Surrogate-model predictions

α-Al2O3 (R-3c, rhombohedral), pair made of a vanadium interstitial and a lithium atom occupying an aluminum lattice site / estimated HSE06 / binding energy E_b (energy cost of separating the pair) for neutral pair from neutral constituents 10.38 eV